Machine-learning estimates for real and hypothetical materials (not simulated directly)

We ran ML-r2SCAN+U on Ba3Ca3CoBiF18 [P-1] (remark: without LO-TO splitting) and found that its highest zone-center phonon is 498 cm⁻¹.
We ran ML-r2SCAN+rVV10 with HSE06 band edges on Ni (001) on Ga2O3 (01−12) (corundum type) and found that its electron barrier is 1.41 eV.